These calculated values have been blurred a little, so none is exact

- monoclinic HfO2, Ti_Hf-V_O complex: approximate HSE06 binding energy (positive if they attract) (Ti_Hf(-2) + v_O(0) → Ti_Hf–v_O(-2)) 0.25 eV